These calculated values have been blurred a little, so none is exact.

Entry for a complex of H in an interstitial position and a Si atom occupying a Hf lattice site in ZrHfO₄ (Pc, chemically ordered alloy): approximate HSE06 hybrid DFT binding energy (positive if they attract) (Fermi level at the host's own trapped hole's level) = about 0.13 eV.
The value we adopt for the approximate HSE06 hybrid DFT binding energy (positive if they attract) (between neutral defects) of a complex of a B atom occupying a Si lattice site and an Al atom occupying a Si lattice site in beta-Si₃N₄ (P6₃/m) is about 0.7 eV.
The shift of the electron barrier that approximate HSE06 with spin–orbit coupling assigns to Al_Si at the a-Zr₀.₅₀Si₀.₅₀/Si contact (plane 2, site 3, 4 Si neighbours, sample 1) is 0.42 eV.
We report the approximate HSE06 hybrid DFT binding energy (positive if they attract) (between neutral defects) for a complex of an O vacancy defect and a C atom occupying a N lattice site in sinoite (Si₂N₂O) as about 0.4 eV.
When a complex of a Si atom occupying a Hf lattice site and a N atom occupying an O lattice site in o-HfO₂ (Pca2₁) is treated with approximate r2SCAN meta-GGA, the lowest energy found relative to the nearest pair (charge -1, 4.22 Å apart) is 0.30 eV.
System: substitutional B on Ge or Si sites at the Ge/Si(111) interface (sheet concentration of 1.95×10¹⁴ atoms/cm²); functional: approximate r2SCAN meta-GGA; partition energy (inside Ge less inside Si): about -0.6 eV.
For a system consisting of a complex of Sn at a substitutional site and B at a substitutional site in diamond cubic Si, the approximate r2SCAN meta-GGA lowest energy found relative to the nearest pair (charge -1, 4.52 Å apart) is about 0.17 eV.
